ML estimates

ML-r2SCAN with HSE06's shift run on amorphous Y62Al38 oxynitride with 5% N (remark: a learned potential made the glass; this method failed a lab check) finished: predicted optical band gap (Tauc) = 4.73 eV